ML-r²SCAN+rVV10 predicts that Re(10-10)/1L InSe has a work of separation without relaxation of 4.04 J m-2.

ML-r²SCAN+rVV10 gives Tl(10-10)/1L WSSe (Se side down) a work of separation without relaxation of 0.37 J m-2.

ML-r²SCAN+rVV10 predicts that Ru(10-10)/1L HfS2 has a work of separation without relaxation of 2.10 J m-2.

ML-r²SCAN+rVV10 gives Cu3Au(111)/1L PdSe2 a work of separation without relaxation of 1.46 J m-2.

ML-r²SCAN+rVV10 predicts that monolayer α-In2Se3 (tetrahedral In down) on Cu(111) has a work of separation without relaxation of 0.70 J m-2.

ML-r²SCAN+rVV10 gives ZrC(100)/1L ZrNCl a work of separation without relaxation of 0.52 J m-2.

ML-r²SCAN+rVV10 gives Cr(110)/1L ZrS2 a work of separation without relaxation of 2.90 J m-2.

ML-r²SCAN+rVV10 predicts that Pt3Sn(111)/1L PdS2 has a work of separation without relaxation of 1.09 J m-2.

ML-r²SCAN+rVV10 predicts that ZrSiSe/1L BiOCl has a work of separation without relaxation of 0.22 J m-2.

ML-r²SCAN+rVV10 predicts that Pd(100)/1L WSSe (Se side down) has a work of separation without relaxation of 1.32 J m-2.

ML-r²SCAN+rVV10 predicts that monolayer Bi2Te3 on Pb(110) has a work of separation without relaxation of 0.45 J m-2.

ML-r²SCAN+rVV10 predicts that 1T-TaS2/1L ZrS2 has a work of separation without relaxation of 0.25 J m-2.